Surrogate-model predictions

* PdHg (111) [P4/mmm] on top of Bi4Te3 (10-14) [R-3m]: ML-estimated r²SCAN+rVV10 (remark: this method failed a lab check: work of separation) work of separation W_sep 1.6 J/m^2
* PtF4 (110) [Fdd2] on top of SrZnF4 (101) [I4_1/a]: ML-estimated r²SCAN+rVV10 work of separation W_sep 1.22 J/m^2